formula  space group  functional  maximum phonon frequency [cm^-1]
ZnGd2BaO5  No. 62  ML-r2SCAN  604
HfGeBrN2Cl  No. 14  ML-r²SCAN+rVV10  862
HfGeO4  I41/amd  ML-r2SCAN  933
FrB3O5  No. 15  ML-r2SCAN  1462
CsB3O5 (cesium triborate)  No. 15  ML-r2SCAN  1470
Gd3Bi5Te12  I-43m  ML-r2SCAN  153
BiScSe3  No. 11  ML-r²SCAN+rVV10  287
TiAc2O5  No. 62  ML-r2SCAN  866
RhAgSe2  No. 11  ML-r2SCAN  285
Zn5La  No. 191  ML-r2SCAN  224
CuGeSiP3  No. 9  ML-r²SCAN+rVV10  520
Tl2CrH2F8  P21/c  ML-r²SCAN+U  3028
AlMg2Ca2LiN4  No. 2  ML-r2SCAN  754
NiY4  Ccce  ML-r2SCAN  174
Zn3Ga2Hg3Sb2S12  R3  ML-r2SCAN  385
HgSrO2  R-3m  ML-r2SCAN  731